Approximate values from a learned model for known or invented materials.

Calculations on Ce4Ni12BAs3 [C2/m] with ML-r2SCAN yield a free-carrier plasma frequency of 1.5 eV. With ML-r2SCAN, we obtain for the (103) surface of TiTa3Mn2 [P4/mmm] a surface energy σ of 2.7 J m-2. Calculations on Ca8As5Cl [I-4] with ML-G0W0 with spin-orbit coupling yield an estimated energy band gap of 2.4 eV. Calculations on CaLi2Te2 [P-3m1] with ML-r2SCAN and r2SCAN+rVV10 yield a high-frequency dielectric constant ε∞ of 5.2. With ML-r2SCAN+rVV10 with HSE06 band edges, we obtain for Ru(0001) on ZnAl2O4(001) (spinel structure) an electron barrier height of 2.7 eV. With ML-r2SCAN+U+rVV10, we obtain for Na9MoW2F24 [C2/c] an estimated energy band gap of 2.4 eV. With ML-r2SCAN with HSE06's shift, we obtain for amorphous aluminum tantalum niobium oxide (Al0.57Ta0.36Nb0.07O1.93) (remark: a learned potential made the glass; this method failed a lab check) an estimated Tauc optical gap of 4.7 eV. Calculations on Mg3Zn9Ag8Sn2Rh12 [I4/m] with ML-r2SCAN yield a free-carrier plasma frequency of 3.9 eV. Calculations on a-Te-As-Ge (19 at.% As and 7 at.% Ge, balance Te) with ML-r2SCAN+D3 (remark: a learned potential made the glass) yield a formation energy per atom (ΔEf) of 0.1 eV per atom. With ML-r2SCAN, we obtain for amorphous SiO2/HfO2 with an oxide layer of 50% Al and 50% Ga (remark: a learned potential made the glass; this method failed a lab check; the HfO2 is largely crystalline) a Vt shift of 0.17 V. With ML-r2SCAN, we obtain for a crystalline Mg3TcN4 gate on a-SiO2 (remark: a learned potential made the glass; this method failed a lab check) an effective work function of the metal on the dielectric of 3.4 eV. With ML-r2SCAN+rVV10, we obtain for Li2Zr2Rh2TlSb(110) [I-42d] an ionization energy of 3.6 eV. With ML-r2SCAN+rVV10, we obtain for BeZn2P6Se4S8 [P-6m2] a compression modulus of 24 GPa. Calculations on the interface of β-Ga1.25Al0.75O3 with β-Al0.25In0.25Ga1.5O3 on β-Al0.75In0.25GaO3(001) with an ML model of a dielectric-dependent hybrid+SOC (remark: this method failed a lab check) yield a valence band offset (β-Al0.75Ga1.25O3 relative to β-Al0.25In0.25Ga1.5O3) of -0.1 eV. Calculations on Ba3Al2HfO8 [P-3m1] with ML-r2SCAN+U yield an electron band mass of 0.9 m0. With ML-r2SCAN+rVV10, we obtain for the rubidium calcium fluoride (110) [Pm-3m]/Bi2Se3O10(110) [C2/c] interface, lattice match 2 (remark: this method failed a lab check) a work of separation of 0.6 J m-2. With ML-r2SCAN, we obtain for the (111) surface of Lu2MgTe4 [Fd-3m] a surface energy σ of 0.6 J m-2. With ML-r2SCAN, we obtain for amorphous Ti-Al-Mo alloy (17 at.% Al and 9 at.% Mo, balance Ti) (remark: a learned potential made the glass) a mass density (ρ) of 4.8 g/cm^3. With ML-r2SCAN, we obtain for Sr2PtCu [Cmcm] an estimated energy band gap of 0.0 eV. With ML-r2SCAN, we obtain for LuSc9Co3Ni5Ir6(30-31) [P6/mmm] a work function φ of 3.7 eV. Calculations on Ca2Bi2Te5 [P-3m1] with ML-HSE06 yield an estimated energy band gap of 1.3 eV. Calculations on Na2MgSn2S6 [I-4] with ML-HSE06 yield a high-frequency dielectric constant ε∞ of 4.1. Calculations on the (101) surface of Ta5Sn2As [I4/mcm] with ML-r2SCAN yield a work function φ of 4.2 eV. With ML-r2SCAN with HSE06's shift, we obtain for a-Se-Te-Cu (16 at.% Te and 11 at.% Cu, balance Se) (remark: a learned potential made the glass; this method failed a lab check) an estimated Tauc optical gap of 1.0 eV.